{"compound": "amorphous As43Zn12Ga45", "method": "ML-r2SCAN+D3", "remark": "a learned potential made the glass", "E_form [eV per atom]": -0.43}
{"compound": "monoclinic Cs₂BeSnTe₄ (cesium beryllium tin telluride)", "space_group": "C2/c, No. 15", "system": "calculated at 300 K", "method": "ML-r²SCAN", "lattice thermal conductivity without isotope scattering [W/(m K)]": 0.35}
{"compound": "ruthenium aluminide (110) [Pm-3m]/triiron aluminide (110) [Fm-3m] interface", "method": "ML-r2SCAN+rVV10", "remark": "this method failed a lab check", "work of separation (WoS) [J/m^2]": 5.21}
{"compound": "a-HfO₂/largely disordered Nb₃Tl interface", "method": "ML-r²SCAN", "remark": "a learned potential made the glass", "unrelaxed work of separation [J/m^2]": 2.28}